crystal & symmetry & case & method & remark & result \\
\hline
PbTa$_2$Mo$_4$S$_{12}$ & Pnnm & - & ML-r2SCAN+rVV10 & - & modulus of rigidity (G) 35.2 GPa \\
Os(0001) on Si-ended Mo5Si3(110) (W5Si3 structure) & - & - & ML-r2SCAN+rVV10 & this method failed a lab check & W$_{sep}$ 4.41 J/m² \\
Ni(001)/α-MoB-structured WB(112) & - & - & ML-r2SCAN+rVV10 & this method failed a lab check & W$_{sep}$ 4.70 J/m² \\
Ca$_2$AuZn$_3$ & Cm & - & ML-r2SCAN & - & estimated band gap 0.00 eV \\
MgGeAs$_2$ & I-42d & Ge–Mg exchange defect, charge: 0 & ML-r2SCAN & - & total energy change on exchanging the positions of two nearby atoms 1.31 eV \\
amorphous Al45Mg37Ta18 oxide & - & - & ML-r2SCAN & a learned potential made the glass & energy of formation -3.01 eV per atom \\
SrH$_4$P$_2$O$_8$ & P-1 & - & ML-r2SCAN & - & estimated band gap 6.42 eV \\
NbGePd$_2$Au$_6$ & R3m & - & ML-r2SCAN & without LO-TO splitting & highest optical phonon frequency at Γ 213 1/cm \\
Co2 Ga1 Na1 Te4 & No. 121 & - & ML-r2SCAN+rVV10 & - & modulus of rigidity (G) 11.1 GPa \\
cubic TiW(110) [bcc (110)]/cubic BAs(110) Schottky contact & - & - & ML-r2SCAN+rVV10 with HSE06 band edges & this method failed a lab check & electron injection barrier 1.10 eV \\
interface of β-(Al$_x$Ga$_{1-x}$)$_2$O$_3$ (x = 0.375) with β-AlGaO$_3$, strained to β-Al$_{1.5}$In$_{0.25}$Ga$_{0.25}$O$_3$ (001) & - & - & an ML model of a dielectric-dependent hybrid+SOC & this method failed a lab check & conduction-band offset (β-AlGaO$_3$ minus β-Al$_{0.75}$Ga$_{1.25}$O$_3$) 0.29 eV \\
amorphous Hf62Si26La12 oxide & - & - & ML-r2SCAN+rVV10 & a learned potential made the glass & ρ 7.18 g/cm^3 \\
amorphous Sr0.6Ca0.4O1 on 4H-SiC & - & - & ML-r2SCAN with hybrid band edges & a learned potential made the glass; this method failed a lab check & conduction-band offset (Sr$_{0.6}$Ca$_{0.4}$O$_1$ minus 4H-SiC) -0.68 eV \\
Fe$_3$Ga/GaN(0001) & - & - & ML-r2SCAN & - & interfacial energy γ 2.65 J/m² \\
amorphous SiZrAlON (21.3 at.% Si, 15 at.% Zr, 3.2 at.% Al, 27.3 at.% O and 33.3 at.% N) & - & - & ML-r2SCAN with HSE06's shift & a learned potential made the glass; this method failed a lab check & estimated optical band gap E$_g$ from the Tauc plot 3.58 eV \\
MgAs$_2$O$_6$ & P321 & (10-10) facet & ML-r2SCAN & - & ionization energy 8.44 eV \\